Surrogate-model predictions

{"compound": "monoclinic ZrO2", "system": "Ti_Zr substitution beside substitutional Mo on the Zr sublattice", "method": "ML-HSE06", "remark": "shallow levels aren't counted", "transition level for +3/+2 relative to the VBM [eV]": 0.08}
{"compound": "wurtzite GaN", "system": "one F atom in an interstitial position next to an interstitial Cl atom", "method": "estimated HSE06", "complex binding energy, Cl_i(-1) + F_i(-1) → Cl_i–F_i(-2) [eV]": 0.31}
{"compound": "monoclinic HfO2", "system": "boron at a hafnium site next to interstitial potassium", "method": "surrogate HSE06", "remark": "shallow levels aren't counted", "location of ε(-1/-2) above the valence band edge [eV]": 5.07}
{"compound": "diamond-cubic Ge", "space_group": "Fd-3m", "system": "P_Ge substitutional defect as a nearest neighbour of S at a site normally held by Ge", "method": "ML-HSE06", "binding energy when E_F lies at the conduction band's bottom [eV]": 0.94}
{"compound": "SiC", "system": "Ta_C–V_C complex with charge +2, 4H", "method": "surrogate HSE06", "hopping barrier for long-range diffusion [eV]": 5.83}
{"compound": "theta-Al2O3", "system": "interstitial Na immediately neighbouring a single Ni interstitial", "method": "estimated HSE06", "binding energy associated with Na_i(-1) + Ni_i(0) → Na_i–Ni_i(-1) [eV]": 0.75}
{"compound": "fluorite CaF2", "system": "single Be atom replacing Ca next to Zr substituting for Ca", "method": "ML-predicted HSE06", "charge-conserving binding energy for Be_Ca(-2) + Zr_Ca(0) → Be_Ca–Zr_Ca(-2) [eV]": 0.98}
{"compound": "C", "space_group": "Fd-3m", "system": "substitutional O on the C sublattice paired with substitutional Zr on the C sublattice", "method": "surrogate HSE06", "remark": "shallow levels aren't counted", "(+1/0) level measured from the valence band maximum [eV]": 1.67}
{"compound": "bixbyite In2O3", "space_group": "Ia-3", "system": "Te replacing an O atom beside Si on the In site", "method": "ML-predicted HSE06", "complex binding energy for total charge +5 [eV]": 0.47}
{"compound": "wurtzite ZnO", "system": "In_Zn-O_i complex", "method": "ML-HSE06", "binding energy of the complex formed via In_Zn(+1) + O_i(0) + e⁻ → In_Zn–O_i(0) [eV]": 0.01}
{"compound": "HfZrO4", "space_group": "Pc", "system": "Si migration by the interstitial mechanism, ordered ferroelectric, charge +2", "method": "estimated r2SCAN", "energy barrier for diffusion (excluding formation) [eV]": 1.61}
{"compound": "cubic GaAs", "system": "first-neighbour pair formed by the Y-on-Ga substitution and one Sn atom in place of a host Ga atom", "method": "ML-estimated HSE06", "neutral complex dissociation energy [eV]": -0.01}
{"compound": "beta-Si3N4", "space_group": "P63/m", "system": "single In atom replacing Si and the O_i defect side by side", "method": "surrogate HSE06", "remark": "shallow levels aren't counted", "-1/-3 level, VBM-referenced [eV]": 2.99}
{"compound": "wurtzite AlN", "system": "tin on the aluminum site paired with an extra, interstitial nickel atom", "method": "ML-HSE06", "remark": "shallow levels aren't counted", "+1/-1 charge-state transition energy above the VBM [eV]": 4.29}
{"compound": "β-Ga2O3", "system": "Mg on Ga's site next to interstitial Cl", "method": "ML-HSE06", "binding energy (positive if they attract) (Mg_Ga(-1) + Cl_i(+1) → Mg_Ga–Cl_i(0)) [eV]": 0.93}
{"compound": "zinc-blende SiGe", "space_group": "F-43m", "system": "niobium replacing a silicon atom next to an extra, interstitial copper atom, an ordered alloy", "method": "ML-estimated HSE06", "binding energy with the Fermi level at the conduction band's bottom [eV]": 0.62}